Surrogate-model predictions

Compound	Case	Theory	Result
3C-SiC	interstitial Cu atom and S at a site normally held by C side by side	ML-predicted HSE06	binding energy (positive if they attract) (Fermi level at the conduction band's bottom) 1.27 eV
monoclinic HfO2	S on O's site next to interstitial K	ML-estimated HSE06	defect-pair binding energy for S_O(+2) + K_i(+1) → S_O–K_i(+3) -0.19 eV
Si-I	Pd on Si's site next to interstitial N	ML-estimated HSE06	reaction energy gain for Pd_Si(0) + N_i(+1) → Pd_Si–N_i(+1) 1.28 eV